Estimates for ideal, clean interfaces

Task: estimate the estimated r²SCAN+rVV10 result for Pm-3m HoMg (100)/P6_3/mmc Mo2GaC (0001).
Answer: interface separation energy 3.54 J m-2